# Output of a DFT surrogate (not calculations)

* Fm-3m Co2FeAl(111) on Fddd RuGa2(010): ML-r2SCAN+rVV10 (remark: this method failed a lab check) work of separation 4.03 J/m^2
* P63/mmc Ti2AlN(0001) on Fm-3m CaF2(111): ML-r2SCAN+rVV10 with HSE06 band edges (remark: this method failed a lab check) electron Schottky barrier 2.25 eV